Formula; Symmetry; Method; Plasma frequency ωp [eV]
Ru2IrN; P-6m2; ML-r2SCAN meta-GGA; 6.40
FeTmSi; P4/nmm; ML-r2SCAN meta-GGA; 2.48
Mo₄ThGe₂; Cm; ML-r2SCAN meta-GGA; 2.87
AgGdP; P6₃/mmc; ML-r2SCAN meta-GGA; 2.40
Sn₂Ni₉Nb; Ibam; ML-r2SCAN meta-GGA; 2.27
ordered YSb₀.₂As₀.₈; I4/m; ML-r2SCAN+rVV10; 1.95
SnScHfC; P6̄m2; ML-r2SCAN meta-GGA; 4.08
Mo₂MgB₂; I4/mmm; ML-r2SCAN meta-GGA; 4.28